Surrogate-model predictions

the Ti₂C(111)/4H SiC(0001)B interface was studied in ML-estimated r2SCAN+rVV10 (remark: this method failed a lab check: work of separation), where its work of separation equals 6.55 J/m². the CuScO₂(101̄0)/SiGe(110) interface was studied in ML-estimated r2SCAN+rVV10, where its work of separation equals 1.02 J/m². Ru(0001)/PdSi(111) was studied in ML-estimated r2SCAN+rVV10 (remark: this method has passed no lab check, and failed one on pairs that react), where its work of separation equals 3.69 J/m². Within ML-estimated r2SCAN+rVV10, the Yb₃Si₅(101̄1)/δ-NbN(100) interface is found to have a work of separation of 1.35 J/m². Within ML-estimated r2SCAN+rVV10, the Zn(0001)/RbO(011) interface (remark: this method failed a lab check: work of separation) is found to have a work of separation of 0.38 J/m². Within ML-estimated r2SCAN+rVV10, the FePt(001)/YSi(001) interface is found to have a work of separation of 3.46 J/m². Within ML-estimated r2SCAN+rVV10, the ScTe(101̄0)/NbSi₂(101̄1) interface is found to have a work of separation of 1.11 J/m². the Ni₅Ge₃(100)/hexagonal CdS(101̄0) interface was studied in ML-estimated r2SCAN+rVV10 (remark: this method failed a lab check: work of separation), where its work of separation equals 1.47 J/m². the hexagonal Co(101̄1)/Co₂MnSi(111) interface was studied in ML-estimated r2SCAN+rVV10, where its work of separation equals 4.55 J/m². Al₃Sc(111)/SrMoO₄(001) was studied in ML-estimated r2SCAN+rVV10 (remark: this method failed a lab check: a work of adhesion's change between two substrates), where its work of separation equals 0.9 J/m². the IrSi(011)/hexagonal GaN(112̄0) interface was studied in ML-estimated r2SCAN+rVV10 (remark: this method failed a lab check: work of separation), where its work of separation equals 2.22 J/m². the V₃Sn(110)/Pt₂Si(112) interface was studied in ML-estimated r2SCAN+rVV10, where its work of separation equals 4.86 J/m². the Pt₂Si(100)/TiB₂(0001) interface was studied in ML-estimated r2SCAN+rVV10, where its work of separation equals 5.03 J/m². Ni(001)/NbB(111) was studied in ML-estimated r2SCAN+rVV10 (remark: this method has passed no lab check, and failed one on pairs that react), where its work of separation equals 4.59 J/m². Within ML-estimated r2SCAN+rVV10, Pm-3n V3Si(100) on Fm-3m LuS(100) is found to have a work of separation of 2.07 J/m². Within ML-estimated r2SCAN+rVV10, the ZrSi(111)/TiC(100) interface is found to have a work of separation of 2.13 J/m². the YAg(100)/SrRuO₃(010) interface was studied in ML-estimated r2SCAN+rVV10, where its work of separation equals 5.37 J/m². the Ta₂Se(001)/rhombohedral GeTe(112̄0) interface was studied in ML-estimated r2SCAN+rVV10 (remark: this method failed a lab check: work of separation), where its work of separation equals 0.42 J/m². the NiB(111)/Sb₂Te₂Se(0001) interface was studied in ML-estimated r2SCAN+rVV10 (remark: this method failed a lab check: work of separation), where its work of separation equals 0.55 J/m². Within ML-estimated r2SCAN+rVV10, the cubic CuI(110)/LaInO₃(100) interface is found to have a work of separation of 0.84 J/m². P6/mmm LaZn5(10-10) on P6222 NbGe2(10-10) was studied in ML-estimated r2SCAN+rVV10, where its work of separation equals 2.78 J/m². Within ML-estimated r2SCAN+rVV10, the IrO₂(110)/Cs(110) interface is found to have a work of separation of 1.62 J/m². Within ML-estimated r2SCAN+rVV10, the FeCo(110)/Li₃Sb(111) interface (remark: this method failed a lab check: work of separation) is found to have a work of separation of 1.26 J/m². Within ML-estimated r2SCAN+rVV10, the Pa(110)/CoPt(100) interface is found to have a work of separation of 6.07 J/m².